These calculated values have been blurred a little, so none is exact

SiC, Ti_int(+2), 4H, unpaired electrons: 2 by approximate HSE06 => migration energy (within the (0 0 1) plane) 3.36 eV
wurtzite GaN (P63mc), nearest-neighbour pair of F occupying one N site and Ca on the Ga sublattice by approximate HSE06 => transition level above valence band (+1/-1) 3.45 eV